ML-r2SCAN+rVV10 gives TiHf3In4 (P4/mmm) a B$_{0}$ of 109 GPa.
ML-r²SCAN gives Mg3HgSe4 (P-43m) an optical dielectric constant calculated with r2SCAN of 5.3.
ML-r2SCAN+U and HSE06 gives K$_{2}$CdNb$_{6}$Cl$_{18}$ (potassium cadmium niobium chloride) (R$\bar{3}$, rhombohedral) an ε(0) of 8.
an ML model of a dielectric-dependent hybrid + SOC predicts that β-Al0.75Ga1.25O3/β-Ti0.25La0.25Ga1.5O3 on β-Al1.25In0.25Ga0.5O3(−201) (remark: this method failed a lab check) has a hole barrier from β-Al$_{0.75}$Ga$_{1.25}$O$_{3}$ into β-Ti$_{0.25}$La$_{0.25}$Ga$_{1.5}$O$_{3}$ of -0.3 eV.